Estimates, from a fitted model

ML-estimated volume modulus [GPa]
cubic SrZrF6 [Fm-3m, #225]: 35.7
LaCu: 47.5
ordered In0.25Ga0.75Sb: 53
hexagonal MoNi2 [P63/mmc, #194]: 235
tetragonal Ca(CF4)2 [P42nm, #102]: 20.3
Ag2As8O13: 34.9
GdNdO3: 141
CrSe5SO7: 25.5
KCTiO4: 62
ZnCrFeGa: 127
ScYSi2: 99
Ni4Sb8.14Sn3.86: 73
Mg3(AsO4)2: 82
BaFe2Ge9: 80
Sm3FeO6: 147
O0.06Fe2.94C: 177
Mo3Sb4.61Te2.39: 105
Eu0.6La1.4O3: 117
MnS2O4 [Fd-3m]: 47.3
C13As2: 61
Ca2O6ReTm: 153
Fe0.98Ni0.02: 157
In2.34Fe0.585Ca0.081Mg0.069Al1.9Sn3O12: 159
CeMg13: 38.0